Estimates for ideal, clean interfaces

Formula & Theory & Remark & Work of separation [J/m²] \\
\hline
Pmmm KAuO2(001) on Fddd RuAl2(111) & ML-estimated r²SCAN+rVV10 & - & 0.31 \\
film of trigonal BaMg₂P₂(101̄1) on cubic CsPbBr₃(100) & ML-estimated r²SCAN+rVV10 & - & 0.68 \\
P-62m Yb3Si5(10-11) on P63/mmc Zr2InN(10-10) & ML-estimated r²SCAN+rVV10 & - & 1.71 \\
Os(0001) in contact with N-ended Ti₃AlN(001) & ML-estimated r²SCAN+rVV10 & this method has passed no lab check, and failed one on pairs that react & 4.49 \\
film of orthorhombic Mo₂C(010) on cubic LuMg(111) & ML-estimated r²SCAN+rVV10 & - & 3.98 \\
Fm-3m Cu(111) on Fd-3m Si(111) & ML-estimated r²SCAN+rVV10 & this method failed a lab check: work of separation & 3.04 \\
film of tetragonal Hf₃Te₂(001) on Ruddlesden-Popper Ca₃Ti₂O₇(110) & ML-estimated r²SCAN+rVV10 & this method failed a lab check: work of separation & 0.4 \\
P63/mmc PdTe(10-10) on P4/nmm LaOCl(001) & ML-estimated r²SCAN+rVV10 & this method failed a lab check: work of separation & 0.27 \\
film of cubic PtSn₂(111) on hexagonal Ta₄AlC₃(0001) & ML-estimated r²SCAN+rVV10 & - & 2.62 \\
film of perovskite KMgH₃(100) on orthorhombic PdS₂(001) & ML-estimated r²SCAN+rVV10 & - & 0.26 \\
film of hexagonal Ru(0001) on hexagonal BaAg₅(0001) & ML-estimated r²SCAN+rVV10 & - & 2.71 \\
film of WC-type ZrTe(101̄1) on cubic GaSb(110) & ML-estimated r²SCAN+rVV10 & this method failed a lab check: work of separation & 1.56 \\
film of tetragonal NbP(001) on tetragonal Nb₅Si₃(100) & ML-estimated r²SCAN+rVV10 & - & 4.35 \\
film of trigonal BaSb₂O₆(101̄1) on hexagonal AgCoO₂(0001) & ML-estimated r²SCAN+rVV10 & - & 1.09 \\
Pa-3 PdAs2(110) on I41md TaAs(101) & ML-estimated r²SCAN+rVV10 & - & 2.68 \\
film of cubic SrPd₂(100) on trigonal Sb₂Te(0001) & ML-estimated r²SCAN+rVV10 & - & 1.51 \\
I4/m Nb5Se4(110) on Pm-3m ZrIr3(100) & ML-estimated r²SCAN+rVV10 & - & 2.77 \\
Ce(111) in contact with LaOCl(001) & ML-estimated r²SCAN+rVV10 & this method failed a lab check: a work of adhesion's change between two substrates & 0.77 \\
NiAl(110) in contact with baddeleyite-type HfO₂(1̄11) & ML-estimated r²SCAN+rVV10 & this method failed a lab check: a work of adhesion's change between two substrates & 1.03 \\
I4/mmm Ba2SnO4(001) on P-4m2 AlInAs2(001) [zincblende (100)] & ML-estimated r²SCAN+rVV10 & - & 0.96 \\
film of L12 NbIr₃(100) on tetragonal ZrO₂(001) & ML-estimated r²SCAN+rVV10 & this method failed a lab check: work of separation & 2.68 \\
P4/nmm CaHBr(001) on R-3m NaLuS2(0001) & ML-estimated r²SCAN+rVV10 & - & 0.19 \\
film of bcc Nb(111) on cubic BP(110) & ML-estimated r²SCAN+rVV10 & this method failed a lab check: work of separation & 3.1 \\
film of hexagonal Ti₂AlC(0001) on tetragonal WB(001) & ML-estimated r²SCAN+rVV10 & - & 5.44 \\
film of fcc Al(111) on tetragonal ZrH₂(101) & ML-estimated r²SCAN+rVV10 & - & 1.9 \\
film of α2-Ti₃Al(101̄0) on orthorhombic NbB(111) & ML-estimated r²SCAN+rVV10 & - & 4.7 \\
film of fcc Ni(111) on tetragonal ZrS(001) & ML-estimated r²SCAN+rVV10 & - & 2.05 \\
Pm-3n Nb3Pt(111) on P63/mmc Mg(10-10) & ML-estimated r²SCAN+rVV10 & - & 2.74 \\
Pt(001) in contact with NbC(110) & ML-estimated r²SCAN+rVV10 & this method has passed no lab check, and failed one on pairs that react & 4.69 \\
film of pyrite-type PdSb₂(111) on monoclinic Te₂O₅(100) & ML-estimated r²SCAN+rVV10 & this method failed a lab check: work of separation & 1.78 \\
Bi(0001) in contact with WO₂(100) & ML-estimated r²SCAN+rVV10 & this method has passed no lab check, and failed one on pairs that react & 0.67 \\
P42/mnm MnO2(100) on Fm-3m SrS(100) & ML-estimated r²SCAN+rVV10 & - & 0.97 \\